orthorhombic Nb<sub>4</sub>FeC<sub>2</sub> (Cmcm, no. 63) by ML-r2SCAN (remark: without LO-TO splitting) -> maximum zone-center phonon frequency (no LO-TO splitting) 648 cm⁻¹